Estimated by a model fitted to DFT

According to ML-HSE06, an As vacancy defect paired with an As vacancy defect in AlAs (aluminum arsenide) has a complex binding energy (energy released on pairing) for Fermi level in the middle of the gap of 0.65 eV.

According to ML-estimated HSE06, Ga-site Mo paired with O-site C in beta-gallia in No. 12 has a complex binding energy (energy released on pairing) for (C_O–Mo_Ga)⁺³ formed from C_O⁺² + Mo_Ga⁺¹ of -0.03 eV.